Estimates, from a fitted model

For each compound: ML-estimated ΔH_f [eV/atom]; ML-estimated Debye temperature Θ_D [K]; ML-estimated thermal conductivity [W/(cm K)]; ML-estimated highest zone-centre phonon frequency [cm^-1]; ML-estimated shear modulus G [gigapascals]
Ga2(SO4)3(H2O)9 = -1.34 384 0.0135 3400 14.7
Dy6 Lu23 = -0.11 176 0.113 140 27.2
GaCu = -0.13 344 0.69 250 49.2
Co2 Pd1 = -0.02 389 0.95 260 74
Ca15 Si4 = -0.33 292 0.0124 240 15.1
Rh2 Zr1 = -0.68 330 0.125 270 84
C2 O1 = -0.15 297 0.123 2300 7.8
Ba2 K1 N15 = -0.01 256 0.0191 2100 12.8
Pd5 Si3 = -0.65 304 0.205 380 52
Mo1 Na2 S4 = -0.91 221 0.0146 480 9.3
Gd2 Pt17 = -0.37 240 0.295 210 73
Ca2 Cr1 La1 O13 Ti4 = -3.33 582 0.0163 830 87
Ni1 O3 Tb1 = -2.52 459 0.0334 590 73
Cu1 I2 = -0.23 134 0.0148 180 8.8
Ba1 O4 Tb2 = -3.63 370 0.0198 590 61
Mn1 Pd2 Si1 (Fm-3m) = -0.57 260 0.232 260 38.1